formula; space group; case; method; remark; trap level Et − Ev (0/+) [eV]
bismuth telluride; C2/m; iodine on the tellurium site; ML-HSE; further charges may be stable; 0.6